Estimated by a model fitted to DFT

When the Ge_Ti-Mg_Ti complex in rutile TiO2 is calculated with ML-predicted HSE06, the stabilization energy of the pair in Ge_Ti(0) + Mg_Ti(0) → Ge_Ti–Mg_Ti(0) is 0.17 eV.